Estimates, from a fitted model

# ML-estimated Debye temperature Θ_D [K]
Fe1 Te3 = 246
trigonal As2 Be2 Eu1 (space group #164) = 354
Mg$_{0.12}$Fe$_{0.88}$O = 488
trigonal As2 Mg2 Sr1 (space group #164) = 345
Pt4Ga20Ge = 273
Pr$_{0.98}$Sb$_{0.81}$Te$_{1.01}$Se$_{0.2}$ = 223
CuIr2Te3.91S0.09 = 160
P$_{1.5}$Ge$_{0.5}$Ni = 439
Bi2 S4 Zn1 = 202
ZnSiSb2 = 280
Ge1 Te1 Zn1 = 233
In1 K1 Sr1 Te3 = 150
Ba1 Co1 = 127
Ba1 Ru2 Sn2 = 214
Ge1 Mn2 Zr1 = 426
Ga1 Hf1 V1 = 329
La1 Pt1 Sn3 = 214
Cd1 Co3 Si9 Zr3 = 501
As2 Eu1 Hf2 = 227
Ta$_{1.1}$Zr$_{0.9}$C$_{0.963}$ = 366
Bi6 Ga2 Sr5 = 162
orthorhombic Au5 In1 Rb3 (space group #74) = 125
Cl1 Ho1 S1 = 221
B3 Sn1 = 595
OsO3 = 381
Ni1 Ru4 Sb12 = 280
TiFeGe = 455
Ce1 Si12 V4 = 627
cubic V$_{1.87}$Ga$_{2.13}$ (space group #229) = 444
Mn$_{2.7}$Ga$_{0.98}$Si$_{0.02}$ = 384
Al2 Ba2 Cl1 Gd1 O6 = 356
As2 Pd5 = 209